Estimates, from a fitted model

Columns: ML-estimated band gap [electronvolts]; ML-estimated volume per atom [Å³/atom]
Rb2V0.99Ta0.01AgS4 is 1.82, 28.2
Na2Cd2Se3 is 2.12, 25.7
Al6.72Mn0.28C3P3 is 1.41, 14.60
Cs2AgHo0.96Dy0.04Cl6 is 5.20, 30.4
Rb3SO4Ag is 3.35, 21.0
SiNdCuS3 is 2.25, 20.2
ZnSc2Se2.4S1.6 is 1.59, 22.5
Pt(ClO3)2 is 2.92, 15.05